Formula & Symmetry & Method & Interband contribution to ε$_{2}$ at 2 eV \\
\hline
Ta$_{4}$Mg$_{16}$Y$_{15}$La$_{5}$ & P3m1, #156 & ML-DFT (r2SCAN) & 17 \\